Surrogate-model predictions

Calculations on NiSi(001) [Pnma]/SnSe2(0001) [P-3m1] with ML-r2SCAN+rVV10 (remark: this method failed a lab check: work of separation) yield an interfacial work of separation of 1.1 J/m2.